Approximate values from a learned model

[ML-r2SCAN] melt-quenched amorphous 29.9Al2O3-53.2SiO2-16.9SrO (mol%) (remark: a learned potential made the glass): εs = 6.8
[ML-r2SCAN] melt-quenched amorphous 60.1TiO2-22.4La2O3-17.5Al2O3 (mol%) (remark: a learned potential made the glass): εs = 21
[ML-r2SCAN] melt-quenched amorphous Si58Ge14Te28 (remark: a learned potential made the glass): εs = 16
[ML-r2SCAN] amorphous Si58Ni42 oxide (remark: a learned potential made the glass): εs = 5.9